Estimates for ideal, clean interfaces

Calculations on SrMnO3(100) (Pm-3m) deposited on BaZnO2(01-12) (P3121) with estimated r²SCAN+rVV10 yield a work of separation of 1.91 J/m².
Calculations on HfS3(001) (P21/m) deposited on ZrO2(110) (Pca21) with estimated r²SCAN+rVV10 yield a work of separation of 0.62 J/m².
Calculations on InP(110) (F-43m) deposited on InNbO4(110) (P2/c) with estimated r²SCAN+rVV10 yield a work of separation of 0.89 J/m².
With estimated r²SCAN+rVV10, we obtain for Pmn21 TaIrTe4(001) on P63/mmc Sm(0001) a work of separation of 1.82 J/m².